Estimated by a model fitted to DFT

Compound & Method & Remark & Interfacial work of separation [J/m2] \\
\hline
hexagonal BaAg5(11-21)/fcc Cu(110) & estimated r²SCAN+rVV10 & - & 2.17 \\
NiAl(110) coating on V2C(110) (ζ-Fe2N structure) & estimated r²SCAN+rVV10 & this method has passed no lab check, and failed one on pairs that react & 3.59 \\
tetragonal AgGaS2(101)/tetragonal BaTiO3(110) & estimated r²SCAN+rVV10 & - & 0.9 \\
orthorhombic SrSn(001)/fcc Ag(111) & estimated r²SCAN+rVV10 & - & 1.29 \\